amorphous Si51As31Ta18 oxide / ML-DFT (r2SCAN) (remark: a learned potential made the glass) / formation energy -2.65 eV/atom